A fitted model's guesses for materials that may not exist.

ML-r2SCAN+rVV10 run on silicon lanthanum aluminum oxynitride glass (La/(Si+La+Al) = 0.36, Al/(Si+La+Al) = 0.05, N/(N+O) = 0.15) (remark: a learned potential made the glass) finished: tensile modulus = 87 GPa
ML-r2SCAN+rVV10 run on Ag0.47Se0.29S0.24 glass (remark: a learned potential made the glass) finished: tensile modulus = 34.0 GPa
ML-r2SCAN+rVV10 run on Si0.63Mg0.3Zn0.07O1.63 glass (remark: a learned potential made the glass) finished: tensile modulus = 81 GPa
ML-r2SCAN+rVV10 run on amorphous Hf75Al18Zr7 oxide (remark: a learned potential made the glass) finished: tensile modulus = 153 GPa
ML-r2SCAN+rVV10 run on Sb0.32Te0.28Se0.4 glass (remark: a learned potential made the glass) finished: tensile modulus = 20.0 GPa
ML-r2SCAN+rVV10 run on tantalum yttrium niobium oxynitride glass (Y/(Ta+Y+Nb) = 0.24, Nb/(Ta+Y+Nb) = 0.07, N/(N+O) = 0.5) (remark: a learned potential made the glass) finished: tensile modulus = 133 GPa
ML-r2SCAN+rVV10 run on amorphous Mg54B46 oxide (remark: a learned potential made the glass) finished: tensile modulus = 92 GPa
ML-r2SCAN+rVV10 run on Ga0.08Sb0.15Se0.45S0.32 glass (remark: a learned potential made the glass) finished: tensile modulus = 18.5 GPa
ML-r²SCAN run on non-crystalline Ni0.69Au0.2B0.11 (remark: a learned potential made the glass; the modulus is about 15% above a fully relaxed glass's) finished: tensile modulus = 95 GPa
ML-r2SCAN+rVV10 run on aluminum zirconium oxynitride glass (Zr/(Al+Zr) = 0.11, N/(N+O) = 0.09) (remark: a learned potential made the glass) finished: tensile modulus = 163 GPa
ML-r2SCAN+rVV10 run on amorphous C74Y21Ni5 at 2.705 g/cm³ (remark: a learned potential made the glass) finished: tensile modulus = 242 GPa
ML-r2SCAN+rVV10 run on W0.57Pb0.29Hf0.14O2.28 glass (remark: a learned potential made the glass) finished: tensile modulus = 38.4 GPa
ML-r2SCAN+rVV10 run on Si0.38Ca0.36Al0.26O1.51 glass (remark: a learned potential made the glass) finished: tensile modulus = 79 GPa
ML-r2SCAN+rVV10 run on Ge0.5Se0.39S0.11 glass (remark: a learned potential made the glass) finished: tensile modulus = 31.4 GPa
ML-r2SCAN+rVV10 run on Ge0.13Sb0.12Te0.28Se0.47 glass (remark: a learned potential made the glass) finished: tensile modulus = 17.1 GPa
ML-r²SCAN run on non-crystalline Fe0.63Co0.16Hf0.12B0.09 (remark: a learned potential made the glass; the modulus is about 15% above a fully relaxed glass's) finished: tensile modulus = 144 GPa
ML-r2SCAN+rVV10 run on Si0.5Mg0.43Sr0.07O1.5 glass (remark: a learned potential made the glass) finished: tensile modulus = 89 GPa
ML-r²SCAN run on non-crystalline Mo0.76Y0.15Co0.09 (remark: a learned potential made the glass; the modulus is about 15% above a fully relaxed glass's) finished: tensile modulus = 111 GPa
ML-r2SCAN+rVV10 run on Si0.3P0.45N0.2H0.05 glass (ρ = 2.925 g/cm³) (remark: a learned potential made the glass) finished: tensile modulus = 157 GPa
ML-r2SCAN+rVV10 run on Si0.33As0.1Se0.57 glass (remark: a learned potential made the glass) finished: tensile modulus = 16.1 GPa
ML-r2SCAN+rVV10 run on amorphous Al66Si20B14 oxynitride with 34% N (remark: a learned potential made the glass) finished: tensile modulus = 162 GPa
ML-r2SCAN+rVV10 run on Y0.48N0.52 glass (ρ = 2.488 g/cm³) (remark: a learned potential made the glass) finished: tensile modulus = 121 GPa
ML-r2SCAN+rVV10 run on amorphous Sb18Ga12Te58Se12 (remark: a learned potential made the glass) finished: tensile modulus = 21.8 GPa
ML-r2SCAN+rVV10 run on C-Si-H glass (27 at.% Si and 16 at.% H, balance C, ρ = 2.106 g/cm³) (remark: a learned potential made the glass) finished: tensile modulus = 146 GPa
ML-r2SCAN+rVV10 run on amorphous Zr61La35Y4 oxide (remark: a learned potential made the glass) finished: tensile modulus = 112 GPa
ML-r2SCAN+rVV10 run on Bi0.56B0.28P0.16O1.66 glass (remark: a learned potential made the glass) finished: tensile modulus = 47.5 GPa
ML-r2SCAN+rVV10 run on Ti0.56Nb0.38Si0.06O2.19 glass (remark: a learned potential made the glass) finished: tensile modulus = 94 GPa
ML-r²SCAN run on non-crystalline Ni0.54Co0.26B0.2 (remark: a learned potential made the glass; the modulus is about 15% above a fully relaxed glass's) finished: tensile modulus = 145 GPa
ML-r2SCAN+rVV10 run on amorphous Al56Sb26B18 oxide (remark: a learned potential made the glass) finished: tensile modulus = 117 GPa
ML-r²SCAN run on non-crystalline Co0.73B0.11P0.16 (remark: a learned potential made the glass; the modulus is about 15% above a fully relaxed glass's) finished: tensile modulus = 170 GPa
ML-r2SCAN+rVV10 run on Bi0.38Hf0.31Zr0.31O1.81 glass (remark: a learned potential made the glass) finished: tensile modulus = 92 GPa
ML-r2SCAN+rVV10 run on hafnium silicon oxynitride glass (Si/(Hf+Si) = 0.16, N/(N+O) = 0.5) (remark: a learned potential made the glass) finished: tensile modulus = 162 GPa